Estimates for ideal, clean interfaces

Mo2B(001) [I4/mcm] on Fe4N(100) [Pm-3m]; estimated r2SCAN+rVV10; ideal work of separation: 6.5 J/m2
ScSb(100) [Fm-3m] on TiAl(101) [P4/mmm]; estimated r2SCAN+rVV10; ideal work of separation: 2 J/m2
Pnnm OsAs2(010) on R-3c LaAlO3(10-14); estimated r2SCAN+rVV10; ideal work of separation: 1 J/m2
Cmcm Nb2B3(111) on Fm-3m Cu(100); estimated r2SCAN+rVV10; ideal work of separation: 3.3 J/m2